At the ML-r2SCAN+rVV10 level, KLuS2 (0001) on MnIr (112) (remark: this method failed a lab check) shows a work of separation per unit area of 0.58 J/m². At the ML-r2SCAN+rVV10 with HSE06 band edges level, 1L-SnSe2 on a TaN (100) electrode (remark: this method failed a lab check) shows an Ec − EF at the interface of 0.06 eV. According to ML-r2SCAN+rVV10, amorphous Ag7Se93 (remark: a learned potential made the glass) has a modulus of elasticity in tension of 15.5 GPa. According to ML-r2SCAN with hybrid band edges, the SiN0.19O1.71–InAs interface (remark: a learned potential made the glass; this method failed a lab check) has a conduction-band offset ΔEc (insulator relative to the semiconductor) of 4.94 eV. According to ML-HSE, monoclinic K2Li3TlO4 (space group P21) has a predicted band gap of 3.20 eV. According to ML-r²SCAN, monoclinic SiB6Ru15RhAu (space group C2) has a formation energy per atom of -0.16 eV atom⁻¹. According to an ML model of a dielectric-dependent hybrid with spin–orbit coupling, β-Al1.25In0.25Ga0.5O3/β-Al1.5In0.5O3 on β-Al0.75Ga1.25O3(−201) (remark: this method failed a lab check) has a ΔEc (second layer relative to the first layer) of 0.20 eV. At the ML-r²SCAN level, amorphous Ta67Pb33 oxide (remark: a learned potential made the glass) shows a DC dielectric constant of 20.8. At the ML-r2SCAN+rVV10 with HSE06 band edges level, 1L-SnS on an AuIn2 (111) electrode (remark: this method failed a lab check) shows an Ec − EF at the interface of 0.83 eV. According to ML-r2SCAN with HSE06 band edges, the ZrC/GaN (000-1) metal-semiconductor junction (remark: this method failed a lab check) has an Ec − EF at the interface of 0.34 eV. At the ML-r²SCAN level, Sc3Y4Zr (space group Pmm2) shows an intraband plasma frequency of 2.05 eV. At the ML-r2SCAN+rVV10 level, 1L-phosphorene on a Rh (100) electrode shows a work of separation without relaxation of 4.76 J/m².